Estimated by a model fitted to DFT

## Ca(110)/Rb2PtCl6(110) interface
estimated r²SCAN+rVV10 results
remark: this method failed a lab check: work of separation
work per unit area to separate the interface into two free surfaces: 3.31 J m-2

## BaHBr(001)/Y2Ti2O7(100) interface
estimated r²SCAN+rVV10 results
work per unit area to separate the interface into two free surfaces: 0.52 J m-2

## Sb(0001)/HgCdO2(010) interface
estimated r²SCAN+rVV10 results
remark: this method failed a lab check: work of separation
work per unit area to separate the interface into two free surfaces: 0.56 J m-2

## V6Si5(010)/GeSe(100) interface
estimated r²SCAN+rVV10 results
remark: this method failed a lab check: work of separation
work per unit area to separate the interface into two free surfaces: 1.74 J m-2

## Fm-3m CaSe(100) on I4/mmm Rb2HgO2(001)
estimated r²SCAN+rVV10 results
work per unit area to separate the interface into two free surfaces: 0.45 J m-2

## Li(100)/CdSiAs2(110) interface
estimated r²SCAN+rVV10 results
remark: this method failed a lab check: work of separation
work per unit area to separate the interface into two free surfaces: 1.71 J m-2

## CdTe(110)/Ca3SiO(100) interface
estimated r²SCAN+rVV10 results
work per unit area to separate the interface into two free surfaces: 1.27 J m-2

## InTaO4(010)/VFeSb(110) interface
estimated r²SCAN+rVV10 results
work per unit area to separate the interface into two free surfaces: 1.51 J m-2